Q: What does ML-r²SCAN+U give for a (1 1 0) slab of nickel iron fluoride NiFeF5 in C2/c (from the bulk band edges)?
A: The IP is 9.29 eV.

Q: What does ML-r²SCAN give for a (1 0 1) slab of lithium sulfate (Li2SO4) in Fddd (from the bulk band edges)?
A: The IP is 7.01 eV.

Task: estimate the ML-HSE06 result for a (01-12) slab of neodymium samarium aluminum oxide NdSmAl2O6 in R32 (from the bulk band edges) (remark: 4f levels left out).
Answer: IP 6.11 eV

Q: What does ML-r²SCAN give for a (3 0 2) slab of tungsten hexafluoride (WF6) in Pnma (from the bulk band edges)?
A: The IP is 10.85 eV.

Task: estimate the ML-r²SCAN result for a (1 0 -1) slab of strontium iridium oxide Sr3IrO6 in P21/c (from the bulk band edges).
Answer: IP 5.18 eV

Task: estimate the ML-HSE06 result for a (1 0 0) slab of rubidium sodium manganese oxide RbNa2MnO2 in I4/mmm (from the bulk band edges).
Answer: IP 2.91 eV

Task: estimate the ML-HSE06 result for the (120) surface of RaGeO3 in Pnma (from the bulk band edges).
Answer: IP 6.96 eV

Task: estimate the ML-r²SCAN result for the KLa2HO3(0 0 1) surface in Immm (from the bulk band edges).
Answer: IP 3.27 eV

Task: estimate the ML-r²SCAN+U result for the AlNi2(PO4)2(0 1 0) surface in P21/c (from the bulk band edges).
Answer: IP 7.48 eV

Q: What does ML-r²SCAN give for the Ta2(SO4)(AsO3)2(1 0 1) surface in P-4 (from the bulk band edges)?
A: The IP is 8.35 eV.

Q: What does ML-r²SCAN give for a (1 -1 0) slab of lithium actinium neptunium oxide LiAcNpO5 in P-1 (from the bulk band edges)?
A: The IP is 5.47 eV.

Task: estimate the ML-HSE06 result for a (1 0 0) slab of sodium permanganate (NaMnO4) in Pnma (from the bulk band edges).
Answer: IP 8.50 eV

Task: estimate the ML-HSE06 result for the (100) surface of Ca3V2O7 in P21 (from the bulk band edges).
Answer: IP 3.53 eV

Task: estimate the ML-HSE06 result for the (001) surface of BiAsO4 in I41/a (from the bulk band edges).
Answer: IP 8.34 eV

Q: What does ML-HSE06 give for the (10-11) surface of GaInO3 in P63/mmc (from the bulk band edges)?
A: The IP is 6.89 eV.

Task: estimate the ML-r²SCAN result for a (0 1 0) slab of calcium aluminum vanadium oxide Ca16AlV15O48 in P-1 (from the bulk band edges).
Answer: IP 4.30 eV

Task: estimate the ML-r²SCAN result for the (311) surface of CaSb10O10S6 in C2/c (from the bulk band edges).
Answer: IP 5.40 eV

Q: What does ML-HSE06 give for the AlAsS4(1 0 0) surface in C2/m (from the bulk band edges)?
A: The IP is 6.93 eV.

Task: estimate the ML-HSE06 result for the (101) surface of Rb5HfP3 in Pnma (from the bulk band edges).
Answer: IP 2.40 eV

Q: What does ML-HSE06 give for a (1 0 0) slab of calcium manganese tin oxide Ca2Mn2SnO8 in C2/m (from the bulk band edges)?
A: The IP is 4.18 eV.

Q: What does ML-HSE06 give for the ordered K0.6Rb0.4GaTe2(9 1 0) surface in C2 (from the bulk band edges)?
A: The IP is 5.10 eV.

Task: estimate the ML-r²SCAN+rVV10 result for the (010) surface of Pb3Bi2S6 in C2/m (from the bulk band edges).
Answer: IP 4.90 eV

Task: estimate the ML-r²SCAN+U result for the (221) surface of Rh2TeO6 in P42/mnm (from the bulk band edges).
Answer: IP 6.09 eV

Q: What does ML-HSE06 give for a (11-20) slab of aluminum iodate (Al(IO3)3) in P63 (from the bulk band edges)?
A: The IP is 8.98 eV.